# Surrogate-model predictions (not simulated directly)

ML-r²SCANh run on BaLaSbO5 (space group P-1) finished: high-frequency dielectric constant = 3.6
ML-DFT (r2SCAN) run on Ca₃Mn₂Ti₅N₁₀ (space group P1̄) finished: G-modulus = 126 GPa
ML-DFT (r2SCAN) run on fcc aluminum, Ru in dilute solid solution finished: solution energy relative to the elemental solute = -1.8 eV
ML-r²SCAN with HSE06 band edges run on Mo5Si3 on GaN(0001) (remark: this method failed a lab check) finished: Schottky barrier Φn = 1.0 eV
ML-r²SCAN+rVV10 run on Cs₈Mg₇NiF₂₄ (space group Cmc2₁), (110) face finished: VBM depth below vacuum = 5.1 eV
ML-DFT (r2SCAN) run on Ta₂Al (space group P4₂/mnm), (301) face finished: work function Φ = 4.1 eV
ML-DFT (r2SCAN) run on Sc2Mo2ZrGe3 (space group Cmcm), (312) surface finished: surface energy per unit area = 1.8 J/m^2
ML-r²SCAN+rVV10 with HSE06 band edges run on NaCl (100)/BiOF (001) junction finished: hole barrier from NaCl into BiOF = 0.1 eV